A fitted model's guesses (not simulated directly)

When ordered Cs0.25K1.5Rb0.25Te (P-1, No. 2) is calculated with ML-r2SCAN+SOC, the spin splitting of the conduction band is 0.0 meV.

We ran ML-DFT-r2SCAN on Mg4CoCd (F-43m, No. 216) and found that its ρλ is 27.0 ×10⁻¹⁶ Ω m².

We ran ML-DFT-r2SCAN on HfRhCuAl (F-43m, No. 216) and found that its S-wave velocity VS is 2.07 km/s.

We ran ML-r2SCAN+rVV10 on Pd33Rh7Se18 (P-3m1, No. 164) and found that its modulus of elasticity is 98 GPa.